Estimates, from a fitted model

For each compound: ML-estimated transverse velocity [mm/μs]; ML-estimated hardness [gigapascals]; ML-estimated Young's modulus E [gigapascals]
KSrBr<sub>3</sub> | 1.61 0.259 22
Rb<sub>2</sub>Al<sub>2</sub>Ge<sub>3</sub>O<sub>10</sub> | 2.94 6.6 80
Eu4Tl3 | 1.35 0.83 37
TiNiAs | 3.10 6.4 190
O3ZnCN | 2.53 2.24 55
K<sub>2</sub>CrH<sub>2</sub>Cl<sub>5</sub>O | 1.92 1.17 22
monoclinic K<sub>2</sub>S<sub>0.97</sub>Se<sub>0.03</sub> (P2<sub>1</sub>/c) | 2.31 0.428 26
ZnZrN<sub>2</sub> | 3.76 11.1 230
ZrCoAs | 3.37 7.3 240
Al0.98In0.02 | 3.10 1.05 76
B<sub>17</sub>H<sub>17</sub>Cs<sub>2</sub> | 1.93 1.58 16
AlAs<sub>0.994</sub>Ge<sub>0.006</sub> | 3.29 5.8 100
cubic La<sub>0.6</sub>Gd<sub>2.4</sub>Hg (Fm-3m) | 1.55 1.39 55
Sr<sub>3</sub>MnAl<sub>4</sub> | 2.78 3.32 66
B<sub>4</sub>Os | 4.55 23.5 450
tetragonal Sr<sub>2</sub>Zn<sub>3</sub>(SO)<sub>2</sub> (I4/mmm) | 2.92 3.86 110